| formula | symmetry | method | electronic part of the relative permittivity (ε$_{el}$) |
|---|---|---|---|
| TlAlO$_3$ | Pmc2$_1$ | ML-HSE06 | 4.55 |